| Formula | Method | Remark | Result |
|---|---|---|---|
| R-3m Cs2O(10-14) with a Pnnm FeAs2(010) overlayer, coincidence cell 3 | ML-r²SCAN+rVV10 with HSE06 band edges | - | valence-band offset (FeAs2 minus Cs2O) -0.28 eV |
| Pnma CaZrO3(010) with a P4/nmm PrSF(001) overlayer, coincidence cell 2 | ML-r²SCAN+rVV10 with HSE06 band edges | 4f levels left out | valence-band offset (PrSF minus CaZrO3) 1.28 eV |
| P-62m CaP(10-10) on Cmc21 K2Se3(010) | ML-r²SCAN+rVV10 with HSE06 band edges | - | valence-band offset (CaP minus K2Se3) 1.05 eV |
| Fm-3m LiH(100) with a P-6m2 GaSe(0001) overlayer | ML-r²SCAN+rVV10 with HSE06 band edges | - | valence-band offset (GaSe minus LiH) -0.34 eV |
| R-3m NaScO2(0001) with a R-3c Al2O3(0001) overlayer | ML-r²SCAN+rVV10 with HSE06 band edges | - | valence-band offset (Al2O3 minus NaScO2) -0.66 eV |
| Pm-3m CsBr(110) with a P-4m2 AlGaAs2(100) [zincblende (110)] overlayer | ML-r²SCAN+rVV10 with HSE06 band edges | - | valence-band offset (AlGaAs2 minus CsBr) 2.61 eV |
| F-43m NbFeSb(110) with a F-43m CdTe(110) overlayer | ML-r²SCAN+rVV10 with HSE06 band edges | - | valence-band offset (CdTe minus NbFeSb) -0.88 eV |
| Cmc21 Y3GaO6(110) with a Fm-3m SrTe(100) overlayer | ML-r²SCAN+rVV10 with HSE06 band edges | - | valence-band offset (SrTe minus Y3GaO6) 2.54 eV |
| Fm-3m Mg2Sn(111) with a Fm-3m ThO2(110) overlayer | ML-r²SCAN+rVV10 with HSE06 band edges | - | valence-band offset (ThO2 minus Mg2Sn) -4.80 eV |
| I-42d CuGaS2(110) with a P42/mnm MgF2(100) overlayer, coincidence cell 2 | ML-r²SCAN+rVV10 with HSE06 band edges | - | valence-band offset (MgF2 minus CuGaS2) -5.77 eV |
| Fm-3m KCl(100) with a P-3m1 HfS2(0001) overlayer | ML-r²SCAN+rVV10 with HSE06 band edges | - | valence-band offset (HfS2 minus KCl) 0.46 eV |
| Fm-3m Cs2ZrCl6(111) on I-42m Cu2CdGeTe4(001) | ML-r²SCAN+rVV10 with HSE06 band edges | - | valence-band offset (Cs2ZrCl6 minus Cu2CdGeTe4) -3.53 eV |
| Fm-3m MgO(100) on Pnma Sr2Ge(001) | ML-r²SCAN+rVV10 with HSE06 band edges | - | valence-band offset (MgO minus Sr2Ge) -4.21 eV |
| F-43m ZnS(110) with a Pnma YScO3(110) overlayer | ML-r²SCAN+rVV10 with HSE06 band edges | - | valence-band offset (YScO3 minus ZnS) -1.34 eV |
| Pm-3m Ca3BiN(100) with a P42/mnm TiO2(100) overlayer, coincidence cell 2 | ML-r²SCAN+rVV10 with HSE06 band edges | - | valence-band offset (TiO2 minus Ca3BiN) -3.34 eV |
| Cc Cu2SnS3(010) with a Fm-3m GeTe(110) overlayer | ML-r²SCAN+rVV10 with HSE06 band edges | - | valence-band offset (GeTe minus Cu2SnS3) 0.60 eV |